Wherever a method is named below, the value is a machine-learned estimate of what it would give, not a calculation or measurement. Some random noise has been added.

Checked the ML-HSE06 binding energy (neutral pair relative to its separate neutral parts, positive if bound) for the 1NN complex of the Ag_In substitutional defect with the Au interstitial in bixbyite In2O3 and got 1.63 eV.
The short answer is that the ML-HSE06 pair binding energy for a defect pair in anatase TiO2 with Sb substituting for O next to Bi on the O sublattice (remark: all defects neutral) is 1.6 eV.
We report the ML-HSE06 binding energy (energy released when two neutral defects form a neutral pair) for the nearest-neighbour pair of F at a site normally held by Se and Ge at a site normally held by Zn in zinc-blende ZnSe as 2.4 eV.
ML-HSE06 puts the pair binding energy (energy of the isolated neutral defects minus that of the neutral pair) for the centre in GaSb (F-43m) resulting from the capture of one Mo atom in an interstitial position by an empty Ga lattice site at about 2.0 eV.
Based on ML-HSE06, the binding energy (neutral pair relative to its separate neutral parts, positive if bound) for P on the O sublattice and Pd substituting for Zr side by side in ZrO2 is estimated at 4.2 eV.
The table lists the ML-HSE06 binding energy (energy released when two neutral defects form a neutral pair) for Ge occupying one Te site in the first coordination shell of one Li atom adsorbed on the sheet in monolayer MoTe2 as about 1.39 eV.
The neutral-pair binding energy for an extra Fe atom between lattice sites immediately neighbouring the W interstitial in zinc-blende ZnSe, according to ML-HSE06, is about 2.1 eV.
For substitutional Bi on the C site as a nearest neighbour of an extra Cu atom between lattice sites in C (Fd-3m), the pair stabilization energy (energy saved by combining two neutral defects into a neutral complex) at the ML-HSE06 level of theory is 1.3 eV.
When F substituting for As directly beside F occupying one As site in zinc-blende GaAs is treated with ML-HSE06, the pair binding strength (energy by which the neutral pair lies below its separate neutral constituents) is 0.9 eV.
[ML-HSE06] The neutral-state binding energy for a complex of one Si atom in place of a host Se atom and a single Re atom replacing Zn at nearest-neighbour separation in ZnSe is 3.39 eV.
Within ML-HSE06, the neutral-state binding energy for a pair of adjacent defects in CaF2 (Fm-3m) comprising an extra Pt atom between lattice sites and an extra Pd atom between lattice sites comes to about 1.5 eV.
With ML-HSE06, the neutral binding energy (referenced to the two isolated neutral defects, positive if pairing is favoured) for Na occupying one Be site and the F-on-O substitution side by side in wurtzite BeO is 6.90 eV.
Question: For a defect pair in BeO with an extra Hf atom between lattice sites next to a single Sb atom replacing O, what is the neutral complex binding energy in ML-HSE06? Answer: 5.33 eV.
Note that the ML-HSE06 pairwise binding energy for a defect pair in zinc-blende GaAs with a single Zn atom replacing Ga next to an interstitial F atom (remark: all defects neutral) is 0.7 eV.
Here the neutral binding energy (referenced to the two isolated neutral defects, positive if pairing is favoured) for the nearest-neighbour configuration of one P atom in place of a host O atom and the Ag_La substitutional defect in La2O3 (P-3m1) is given by ML-HSE06 as 1.0 eV.
For Cl at a site normally held by O next to the Al interstitial in quartz-type GeO2, the neutral-state binding energy expected from ML-HSE06 is 0.8 eV.
For Bi on the O sublattice adjacent to the Cu interstitial in polar orthorhombic HfO2, the pairing energy (isolated neutral defects minus neutral pair, positive if bound) at the ML-HSE06 level of theory is 3.11 eV.
